# Machine-learning estimates for possibly hypothetical materials (not simulated directly)

When non-crystalline 51.2La2O3–26.8ZrO2–15.7HfO2–6.3Nb2O5 (mol%) is calculated with ML-r2SCAN with HSE06's shift (remark: a learned potential made the glass; this method failed a lab check), the n(633 nm) is 2.10.

When non-crystalline 67.4SiO2–29SrO–3.6La2O3 (mol%) is calculated with ML-r2SCAN with HSE06's shift (remark: a learned potential made the glass; this method failed a lab check), the n(633 nm) is 1.61.

When non-crystalline 40.7SrO–28.2SiO2–13B2O3–18.1TeO2 (mol%) is calculated with ML-r2SCAN with HSE06's shift (remark: a learned potential made the glass; this method failed a lab check), the n(633 nm) is 1.71.

We ran ML-r2SCAN with HSE06's shift on non-crystalline 32.4Al2O3–62.1ZrO2–5.5Y2O3 (mol%) (remark: a learned potential made the glass; this method failed a lab check) and found that its n(633 nm) is 1.96.

We ran ML-r2SCAN with HSE06's shift on a-Y47B36Ta17 (2.812 g/cc) (remark: a learned potential made the glass; this method failed a lab check) and found that its n(633 nm) is 2.7.

We ran ML-r2SCAN with HSE06's shift on amorphous Al55Hf45 oxynitride with 38% N (remark: a learned potential made the glass; this method failed a lab check) and found that its n(633 nm) is 2.12.

When amorphous Ni31Si30Ca24Al15 oxynitride with 52% N is calculated with ML-r2SCAN with HSE06's shift (remark: a learned potential made the glass; this method failed a lab check), the n(633 nm) is 2.01.

When non-crystalline 79SiO2–18.5ZrO2–2.6B2O3 (mol%) is calculated with ML-r2SCAN with HSE06's shift (remark: a learned potential made the glass; this method failed a lab check), the n(633 nm) is 1.57.